Surrogate-model predictions

Compound, Space group, Case, Functional, Remark, Result
GaN, P63mc, "Te migration by the vacancy mechanism, wurtzite, on N's site, paired with a vacancy of N, charge +2", ML-predicted r2SCAN, -, migration barrier 4.27 eV
3C-SiC, F-43m, B on C's site next to interstitial Co, ML-predicted HSE06, shallow levels aren't counted, (+2/+1) level relative to the valence band maximum 0.26 eV
monoclinic Ga2O3, -, Ni on the Ga site neighboring Zn on the Ga site, ML-HSE06, -, pairing energy for Ni_Ga• + Zn_Ga× → (Ni_Ga–Zn_Ga)• (positive if bound) 0.42 eV
monoclinic HfO2, "P2_1/c, monoclinic", "Ni diffusing interstitially, monoclinic, q=+3", ML-predicted HSE06, -, migration barrier 3.54 eV
diamond cubic Si, -, interstitial H atom neighboring an interstitial vanadium atom, ML-estimated HSE06, shallow levels aren't counted, (+1/0) level relative to the valence band maximum 0.65 eV
diamond-cubic Ge, -, substitutional B impurity neighboring an interstitial vanadium atom, ML-HSE06, -, pairing energy for B_Ge′ + vanadium_i• → (B_Ge–vanadium_i)× (positive if bound) 0.45 eV
alpha-Al2O3, "R-3c, rhombohedral", interstitial Cl atom neighboring an O interstitial, ML-HSE06, -, pairing energy for Cl_i′ + O_i′′ → (Cl_i–O_i)′′′ (positive if bound) 0.27 eV
2H-AlN, -, N vacancy defect neighboring an interstitial vanadium atom, ML-HSE06, shallow levels aren't counted, (+2/+1) level's depth below the conduction band minimum 2.83 eV
C, Fd-3m, vacancy of C next to interstitial Li, surrogate HSE06, -, pairing energy for Vac_C× + Li_i• → (Vac_C–Li_i)• (positive if bound) 3.34 eV
monoclinic HfZrO4, "Pc, monoclinic", "Se on the O site neighboring a Zr vacancy defect, an ordered alloy", estimated HSE06, -, pairing energy for Fermi level in the middle of the gap (positive if bound) 2.21 eV
rhombohedral LaAlO3, -, C on the Al site neighboring Li on the La site, ML-estimated HSE06, -, pairing energy for C_Al•• + Li_La× → (C_Al–Li_La)•• (positive if bound) 1.15 eV
monoclinic ZrO2, "P2_1/c, monoclinic", C on the O site neighboring In on the Zr site, estimated HSE06, shallow levels aren't counted, (+3/+2) level relative to the valence band maximum 2.98 eV
hafnon (HfSiO4), -, B on the Si site neighboring Te on the O site, ML-predicted HSE06, -, pairing energy for B_Si• + Te_O•••• → (B_Si–Te_O)••••• (positive if bound) 3.44 eV
cubic MgO, "Fm-3m, cubic", B on the Mg site neighboring Be on the Mg site, surrogate HSE06, -, pairing energy for B_Mg• + Be_Mg× → (B_Mg–Be_Mg)• (positive if bound) 0.75 eV
CaF2, Fm-3m, Cu on Ca's site next to Ta on Ca's site, estimated HSE06, -, pairing energy for neutral pair from neutral constituents (positive if bound) 5.22 eV
wurtzite ZnO, -, F on the O site neighboring N on the O site, estimated HSE06, -, pairing energy for F_O• + N_O× → (F_O–N_O)• (positive if bound) 0.09 eV